(111) Cu4Ir3OsSi4 surface [P-43m]; ML-RPBE; DFT (RPBE) adsorption energy for C*: 2.50 eV
Zn2Pt2Sb [Immm], (013) surface; ML-RPBE; DFT (RPBE) adsorption energy for H*: -0.02 eV
Fe2O3 [I212121], (012) surface; an ML model of the study of adsorption in HSE06+D4 (starting from r²SCAN's structures); HSE06-D4 adsorption energy of OH: 0.52 eV
(11-20) Ga3RhRu3Zn surface [R-3m]; an ML model of the study of adsorption in HSE06 (starting from r²SCAN's structures); O adsorption energy (HSE06): 0.27 eV
SrCa2Ag3 [Cmcm], (100) surface; an ML model of the study of adsorption in HSE06+D4 (starting from r²SCAN's structures); HSE06-D4 adsorption energy of OH: -2.22 eV
(012) BaSc2Se4 surface [Pmmn]; an ML model of the study of adsorption in HSE06+D4 (starting from r²SCAN's structures); HSE06-D4 adsorption energy of OH: 0.19 eV
TiCuAs2 [P4/nmm], (001) surface; ML-RPBE; DFT (RPBE) adsorption energy for S*: -0.46 eV
AlCr3Te2O4 [I41/amd], (100) surface; ML-r2SCAN meta-GGA; ΔE_ads(NH3) at the r²SCAN level: -1.32 eV
(311) Ga3S4 surface [Fd-3m]; ML-RPBE; DFT (RPBE) adsorption energy for H*: -0.03 eV
(041) B10BeTh2 surface [Pbam]; ML-RPBE; DFT (RPBE) adsorption energy for Cl*: -1.81 eV
(11-21) C2InZr4 surface [P6_3/mmc]; an ML model of the study of adsorption in HSE06 (starting from r²SCAN's structures); H adsorption energy (HSE06): -1.49 eV
(0001) AsNi2Se2 surface [P6_3/mmc]; ML-RPBE; RPBE-calculated adsorption energy E_ads for CO: 0.01 eV
(332) B2Fe5W surface [I4/mcm]; an ML model of the study of adsorption in HSE06 (starting from r²SCAN's structures); HSE06 adsorption energy of OH: -1.17 eV
(11-2) Ag8Ba3Ge4S16Zn surface [Cc]; ML-RPBE; DFT (RPBE) adsorption energy for H*: -0.06 eV
TaZr2 [Cmcm], (110) surface; ML-BEEF-vdW, on RPBE's structures; BEEF-vdW oxygen adsorption energy E_ads: -3.02 eV
(11-21) AgGeTm surface [P-62m]; ML-RPBE; DFT (RPBE) adsorption energy for S*: -2.21 eV
(10-13) Fe surface [P6_3/mmc]; ML-RPBE; DFT (RPBE) adsorption energy for N*: -0.97 eV
ZrRhIn5 [P4/mmm], (110) surface; ML-RPBE; DFT (RPBE) adsorption energy for C*: 2.80 eV
FeNiB [Fmmm], (131) surface; an ML model of the study of adsorption in HSE06 (starting from r²SCAN's structures); HSE06 adsorption energy of NH3: -1.03 eV
BiAl2Te2 [P63/mmc], (0001) surface; ML-RPBE; RPBE-calculated adsorption energy E_ads for COOH: 0.63 eV
Ti2BiSe2 [R-3m], (0001) surface; ML-RPBE; DFT (RPBE) adsorption energy for H*: 0.56 eV
(101) ordered SrTi0.5Hf0.5O3 surface [I4/m]; ML-RPBE; DFT (RPBE) adsorption energy for C*: 4.27 eV
(110) CrFeNb2O8 surface [P-1]; an ML model of the study of adsorption in HSE06 (starting from r²SCAN's structures); O adsorption energy (HSE06): 2.70 eV
(110) AgCaNb3 surface [P2_13]; ML-r2SCAN meta-GGA; E_ads(O) from r2SCAN: -2.92 eV